Cr2AlC (0001) deposited on CaGa2As2 (11-20) by ML-r2SCAN+rVV10 (remark: this method failed a lab check) -> ideal work of separation 2.79 J/m^2